According to ML-DFT (r2SCAN), La2Pt3NSi4 in P-4m2 has an interband ε2 at 1 eV of 25.
At the ML-DFT (r2SCAN) level, C1 Co1 S5 Se3 Y8 in Pm shows an interband ε2 at 1 eV of 16.
According to ML-DFT (r2SCAN), Sr4CaHf2Mg4Ir4 in R-3m has an interband ε2 at 1 eV of 23.
At the ML-DFT (r2SCAN) level, Cr1 Ge6 V2 in C222 shows an interband ε2 at 1 eV of 28.